Estimated by a model fitted to DFT

Compound	Functional	Work of interfacial separation [J/m^2]
Fm-3m Cu(111) on Pnnm Ti2Se(010)	ML-r2SCAN+rVV10	2.66